- amorphous Zn<sub>0.7</sub>Ge<sub>0.15</sub>W<sub>0.15</sub>O<sub>x</sub>: ML-r2SCAN+rVV10 (remark: a learned potential made the glass) formation energy relative to the pure elements -1.78 eV per atom
- La<sub>0.5</sub>Ti<sub>0.5</sub>O<sub>1.5</sub>N<sub>0.17</sub>/GaN interface: ML-r2SCAN with hybrid band edges (remark: a learned potential made the glass; this method failed a lab check) CBM of the insulator relative to the semiconductor 1.19 eV
- PtTe<sub>2</sub>(0001) (P-3m1) on top of LiGa(110) (Fd-3m): ML-r2SCAN+rVV10 (remark: this method failed a lab check) work of separation per unit area 0.79 J m-2
- TcTe<sub>2</sub>RuW<sub>2</sub>Se<sub>2</sub>S<sub>4</sub> (Cmm2), T = 300 K: ML-r2SCAN+rVV10 κ<sub>L</sub> (isotopically pure) 26.6 W/m-K
- IrRh<sub>3</sub>Ge<sub>4</sub> (Pm), single Rh ↔ Ge site swap, charge: 0: ML-DFT (r2SCAN) ΔE for site exchange of a nearby atom pair 2.02 eV
- (101) Pt<sub>4</sub>Mn surface (I4/m): an ML model of the study of adsorption in HSE06+D4 (starting from r2SCAN's structures) adsorption energy E<sub>ads</sub> of CO calculated using HSE06 with the D4 dispersion correction -2.19 eV
- amorphous Bi<sub>0.77</sub>In<sub>0.15</sub>Zn<sub>0.06</sub>Al<sub>0.02</sub>O<sub>x</sub>: ML-DFT (r2SCAN) (remark: a learned potential made the glass) DC dielectric constant 23.3
- V<sub>3</sub>Ni<sub>2</sub> (P-3m1), single V ↔ Ni site swap, charge: 0: ML-DFT (r2SCAN) ΔE for site exchange of a nearby atom pair 0.74 eV
- PS<sub>2</sub>F (Pnna): ML-r2SCAN+rVV10 effective mass of electrons 1.05 mₑ
- PbTiO3 (I4/m), interstitial H: ML-DD-RSH-CAM (remark: further charges may be stable) E(0/1+) - E<sub>VBM</sub> 3.33 eV
- CaGeN<sub>2</sub>(100) (I-42d) on top of InSe(0001) (P6<sub>3</sub>/mmc): ML-r2SCAN+rVV10 (remark: this method failed a lab check) work of separation per unit area 0.41 J m-2
- BaZr(AsO4)2 (C2/m): ML-hybrid DFT (HSE06) predicted E<sub>gap</sub> 5.74 eV
- Zn<sub>4</sub>Au<sub>2</sub>Ti<sub>3</sub> (Cmmm): ML-DFT (r2SCAN) predicted E<sub>gap</sub> 0.00 eV
- Bi<sub>2</sub>O<sub>2</sub>Se (I4/mmm), single Bi ↔ Se site swap, charge: 0: ML-DFT (r2SCAN) ΔE for site exchange of a nearby atom pair 4.43 eV
- interface between Ag(111) and molybdenum disilicide-structured MoSi<sub>2</sub>(110): ML-r2SCAN+rVV10 (remark: this method failed a lab check) interface separation energy 2.15 J m-2
- TiNi15Sn4 (P4/mmm): ML-DFT (r2SCAN) bulk modulus 192 GPa
- SrAs (P-62m): ML-DFT (r2SCAN) ε<sub>inf</sub> 7.48
- PuGa3 (Pm-3m): ML-DFT-PBEsol resistivity ρ at 300 K 45.6 micro-ohm cm
- Nb<sub>3</sub>SiN (Cm): ML-DFT (r2SCAN) ω<sub>p</sub> 3.62 eV
- In<sub>21</sub>Al<sub>7</sub>Li<sub>3</sub>P<sub>35</sub> (I-42m), temperature: 300: ML-DFT (r2SCAN) direction-averaged phonon thermal conductivity of the isotopically pure crystal at room temperature from the Boltzmann transport equation with r2SCAN 6.5 W/m-K
- In<sub>2</sub>AgLiSe<sub>4</sub> (I-4), neutral Ag monovacancy, Ag-rich conditions: ML-r2SCAN+rVV10 E<sub>form</sub> 1.09 eV
- GaBF<sub>4</sub> (P2<sub>1</sub>3): ML-DFT (r2SCAN) modulus of rigidity 4.22 GPa
- Hf<sub>6</sub>LaN<sub>9</sub> (Cmcm): ML-DFT (r2SCAN) (remark: without LO-TO splitting) highest-frequency Γ mode without LO–TO splitting 779 1/cm
- LuNi4P2 (P42/mnm), (221) surface: ML-DFT (r2SCAN) specific surface energy 1.78 J m-2